an ML model of the study of a defect (r2SCAN+rVV10, against HSE06's band edges, with one trapped carrier's self-interaction removed) gives Si on Al's site in MgAlSbTe (space group Pc) (remark: further charges may be stable) a ΔH$_{f}$ of the defect at E$_{F}$ = E$_{VBM}$ + E$_{g}$/2 in its most favorable growth limit of 1.13 eV.
ML-r2SCAN+rVV10 with HSE06 band edges gives a Ba vacancy defect (Vac$_\text{Ba}$) in BaCa$_{2}$Se$_{3}$ (space group P$\bar{3}$m1) (at the chemical potential limit most favorable to the defect) (remark: further charges may be stable) an E$_{form}$ (E$_{F}$ at midgap) of 0.44 eV.
ML-r2SCAN with HSE06 band edges gives Zn replacing La (Zn$_\text{La}$) in La$_{2}$O$_{2}$Se (space group P$\bar{3}$m1) (at the chemical potential limit most favorable to the defect) (remark: further charges may be stable) an E$_{form}$ (E$_{F}$ at midgap) of 1.42 eV.
ML-r2SCAN with HSE06 band edges gives an As vacancy defect (Vac$_\text{As}$) in Rb$_{3}$Al$_{2}$As$_{3}$ (space group P2$_{1}$/m) (at the chemical potential limit most favorable to the defect) (remark: further charges may be stable) an E$_{form}$ (E$_{F}$ at midgap) of 1.08 eV.
an ML model of the study of a defect (r2SCAN+rVV10, against HSE06's band edges) gives a H interstitial defect (H$_\text{i}$) in WAs$_{2}$Te$_{2}$ (space group P3m1) (remark: further charges may be stable) a ΔH$_{f}$ of the defect at E$_{F}$ = E$_{VBM}$ + E$_{g}$/2 in its most favorable growth limit of 1.27 eV.
ML-r2SCAN with HSE06 band edges gives F replacing O (F$_\text{O}$) in monoclinic Ba$_{2}$MgSi$_{2}$O$_{7}$ (at the chemical potential limit most favorable to the defect) (remark: further charges may be stable) an E$_{form}$ (E$_{F}$ at midgap) of 0.17 eV.
ML-r2SCAN+rVV10 with HSE06 band edges gives Ba replacing Rb (Ba$_\text{Rb}$) in Rb$_{2}$Bi$_{2}$Hf$_{3}$S$_{10}$ (space group P4$_{2}$/m) (at the chemical potential limit most favorable to the defect) (remark: further charges may be stable) an E$_{form}$ (E$_{F}$ at midgap) of -0.21 eV.
ML-r2SCAN with HSE06 band edges gives a Sc antisite on the Au site (Sc$_\text{Au}$) in Sc$_{3}$Au$_{3}$Sb$_{4}$ (space group I$\bar{4}$3d) (at the chemical potential limit most favorable to the defect) (remark: further charges may be stable) an E$_{form}$ (E$_{F}$ at midgap) of 4.01 eV.